A fitted model's guesses for known or invented materials:

Q: What does ML-r2SCAN+rVV10 give for amorphous aluminum niobium scandium oxide (Al$_{0.63}$Nb$_{0.28}$Sc$_{0.09}$O$_{1.78}$) (remark: a learned potential made the glass)?
A: The formation energy is -3.15 eV/atom.

Task: estimate the ML-r²SCAN result for Fe-B-Co-P metallic glass (24 at.% B, 17 at.% Co and 8 at.% P, balance Fe) (remark: a learned potential made the glass).
Answer: formation energy -0.07 eV/atom

Q: What does ML-r2SCAN+rVV10 give for amorphous aluminum tantalum zirconium silicon oxide (Al$_{0.47}$Ta$_{0.37}$Zr$_{0.11}$Si$_{0.05}$O$_{1.95}$) (remark: a learned potential made the glass)?
A: The formation energy is -3.16 eV/atom.

Task: estimate the ML-r2SCAN+rVV10 result for amorphous titanium aluminum zinc oxide (Ti$_{0.58}$Al$_{0.31}$Zn$_{0.11}$O$_{1.735}$) (remark: a learned potential made the glass).
Answer: formation energy -3.14 eV/atom